formula  symmetry  case  method  remark  E_c − ε(+1/0) [eV]
Ba2BiF  P21/c  F vacancy  ML-r²SCAN+rVV10 with HSE06 band edges  further charges may be stable  0.68
Be₂Ge₂As₃P  C2, no. 5  Mo_As center  ML-HSE  further charges may be stable  1.09
potassium acid fluoride  I4/mcm, no. 140  Sr_K center  ML-HSE  further charges may be stable  0.63
Sr₄Nb₂O₉  P6₃/m, no. 176  Va_O center  ML-DD-RSH-CAM  further charges may be stable  2.17
lithium indium disulfide  I-42d, no. 122  Sᵢ center  ML-DD-RSH-CAM  further charges may be stable  2.78
Sr₆TeO₅  C2/m, no. 12  Te_O center  ML-r²SCAN+rVV10 with HSE06 band edges  further charges may be stable  2.81
AgMgVO4  Pnma  Mo on V's site  ML-HSE  further charges may be stable  0.95
AgCd2AlO4  I-42m  Co on Al's site  ML-r²SCAN with HSE06 band edges  further charges may be stable  0.80
Ba2CoTaO6  Fm-3m  N on O's site  ML-HSE  further charges may be stable  2.19
dimagnesium germanide  Fm-3m, no. 225  Sb_Ge center  ML-r²SCAN with HSE06 band edges  further charges may be stable  0.00
Cu₂HfTe₃  C2/m, no. 12  Cuᵢ center  ML-HSE  further charges may be stable  0.07
CdIn2GeP4  I-4  N on P's site  ML-HSE  further charges may be stable  1.58
Sr₃CaSb₂O₉  P6₃/mmc, no. 194  Br_O center  ML-DD-RSH-CAM  further charges may be stable  1.52
CaO  P63mc  interstitial O  ML-DD-RSH-CAM  further charges may be stable  5.14
Ba₅Se₄S  Immm, no. 71  La_Ba center  ML-r²SCAN+rVV10 with HSE06 band edges  further charges may be stable  0.01
TiO2  I41/amd  Ta on Ti's site  ML-HSE  further charges may be stable  0.00